Calculated results with some random noise added

baddeleyite-type HfO2, La_Hf–In_Hf center | approximate DFT-HSE06 (remark: the host may rearrange around In_Hf–La_Hf(+1); a lower state of In_Hf–La_Hf(+1) may be missing; the host may rearrange around In_Hf(+1)) | binding energy E_b ((In_Hf–La_Hf)^{•} formed from In_Hf^{•} + La_Hf^{×}, > 0 is attractive) 1.43 eV